Machine-learning estimates, not calculations

ML-DFT-HSE06 predicts that a Li dopant on a Hf site complexed with a W dopant on a Hf site in baddeleyite-type HfO2 has a binding energy (positive if they attract) (between neutral defects) of 4.53 eV.